Machine-learning estimates, not calculations

ML-estimated r²SCAN+rVV10 predicts that a B2 TbMg(100)/hexagonal VB₂(10-12) junction has an interfacial work of separation of 3.6 J/m^2.

ML-estimated r²SCAN+rVV10 predicts that a bcc Nb(100)/rhombohedral Bi(0001) junction has an interfacial work of separation of 2.2 J/m^2.

ML-estimated r²SCAN+rVV10 predicts that a tetragonal Fe₂B(001)/tetragonal HfH₂(112) junction has an interfacial work of separation of 3.1 J/m^2.

ML-estimated r²SCAN+rVV10 gives Mg(0001) bonded to ZnO(10−10) (remark: this method failed a lab check: a work of adhesion's change between two substrates) an interfacial work of separation of 1.4 J/m^2.

ML-estimated r²SCAN+rVV10 gives a cubic FeNi₃(110)/orthorhombic InS(100) junction (remark: this method failed a lab check: work of separation) an interfacial work of separation of 2.3 J/m^2.

ML-estimated r²SCAN+rVV10 gives a tetragonal FeNi(101)/hexagonal MoS₂(0001) junction (remark: this method failed a lab check: work of separation) an interfacial work of separation of 1.3 J/m^2.

ML-estimated r²SCAN+rVV10 gives a δ-Ni₂Si(001)/hexagonal Pt₂Ge(10-10) junction an interfacial work of separation of 3.5 J/m^2.

ML-estimated r²SCAN+rVV10 predicts that P4/mbm Mo3B2(201) on R-3c GaF3(10-14) (remark: this method failed a lab check: work of separation) has an interfacial work of separation of 1.5 J/m^2.

ML-estimated r²SCAN+rVV10 predicts that Fddd TiSi2(111) on P6/mmm LaGa2(0001) has an interfacial work of separation of 2.6 J/m^2.

ML-estimated r²SCAN+rVV10 predicts that a hexagonal Ti₂GaC(0001)/bcc V(110) junction has an interfacial work of separation of 4.7 J/m^2.

ML-estimated r²SCAN+rVV10 gives a cubic RbBr(100)/half-Heusler YPtSb(110) junction an interfacial work of separation of 0.5 J/m^2.

ML-estimated r²SCAN+rVV10 predicts that a cubic SrMnO₃(110)/tetragonal InGaSb₂(100) [zincblende (110)] junction has an interfacial work of separation of 1 J/m^2.

ML-estimated r²SCAN+rVV10 predicts that a monoclinic In₂Ge₂O₇(111)/tetragonal MgF₂(100) junction has an interfacial work of separation of 1.4 J/m^2.

ML-estimated r²SCAN+rVV10 gives P63/mmc Tm(0001) on P63/mmc ZrNi3(10-10) an interfacial work of separation of 3.9 J/m^2.

ML-estimated r²SCAN+rVV10 gives a cubic AlAs(111)A/rhombohedral NaHoS₂(0001) junction an interfacial work of separation of 0.7 J/m^2.

ML-estimated r²SCAN+rVV10 gives Pm-3m FeCo(110) on P63/mmc AgCoO2(10-10) (remark: this method failed a lab check: work of separation) an interfacial work of separation of 2.4 J/m^2.

ML-estimated r²SCAN+rVV10 predicts that a hexagonal Hf(0001)/fluorite-type NiSi₂(111) junction has an interfacial work of separation of 3.7 J/m^2.

ML-estimated r²SCAN+rVV10 gives an orthorhombic Sr₂Ta₂O₇(010)/tetragonal AlInP₂(112) [zincblende (110)] junction an interfacial work of separation of 1.1 J/m^2.

ML-estimated r²SCAN+rVV10 gives CoAl(110) bonded to Pd₂Si(0001) (remark: this method has passed no lab check, and failed one on pairs that react) an interfacial work of separation of 3.3 J/m^2.

ML-estimated r²SCAN+rVV10 gives Y(0001) bonded to IrSi(011) (remark: this method has passed no lab check, and failed one on pairs that react) an interfacial work of separation of 3.9 J/m^2.

ML-estimated r²SCAN+rVV10 predicts that a cubic Ir(110)/trigonal CaMg₂Bi₂(0001) junction (remark: this method failed a lab check: work of separation) has an interfacial work of separation of 2.8 J/m^2.

ML-estimated r²SCAN+rVV10 gives a cubic SrMg(111)/hexagonal Co(10-10) junction an interfacial work of separation of 2.7 J/m^2.

ML-estimated r²SCAN+rVV10 predicts that a TiO₂(100) (P4₂/mnm)/rhombohedral LaAlO₃(10-14) junction has an interfacial work of separation of 2.4 J/m^2.

ML-estimated r²SCAN+rVV10 gives P6/mmm VB2(10-12) on Ibam Na3AgO2(110) (remark: this method failed a lab check: work of separation) an interfacial work of separation of 2.4 J/m^2.

ML-estimated r²SCAN+rVV10 gives a tetragonal AlInP₂(100) [zincblende (110)]/rhombohedral Y₆WO₁₂(11-20) junction an interfacial work of separation of 1.2 J/m^2.

ML-estimated r²SCAN+rVV10 predicts that P63/mmc Ta2GaC(0001) on I4/mmm MoSi2(101) has an interfacial work of separation of 4.7 J/m^2.

ML-estimated r²SCAN+rVV10 gives a tetragonal ZnF₂(100)/rhombohedral InF₃(01-12) junction an interfacial work of separation of 0.9 J/m^2.

ML-estimated r²SCAN+rVV10 predicts that a tetragonal SrS₂(100)/tetragonal Cu₂HgSiTe₄(103) junction has an interfacial work of separation of 0.7 J/m^2.

ML-estimated r²SCAN+rVV10 predicts that a tetragonal W₅Si₃(110)/tetragonal AlInP₂(112) [zincblende (110)] junction (remark: this method failed a lab check: work of separation) has an interfacial work of separation of 2.4 J/m^2.

ML-estimated r²SCAN+rVV10 predicts that a hcp Os(0001)/orthorhombic Nb₂C(100) junction has an interfacial work of separation of 4.1 J/m^2.

ML-estimated r²SCAN+rVV10 predicts that a rhombohedral Ni₃Se₂(01-12)/orthorhombic RuAs₂(001) junction (remark: this method failed a lab check: work of separation) has an interfacial work of separation of 1.2 J/m^2.

ML-estimated r²SCAN+rVV10 gives a tetragonal YPO₄(100)/orthorhombic KAuO₂(001) junction an interfacial work of separation of 0.3 J/m^2.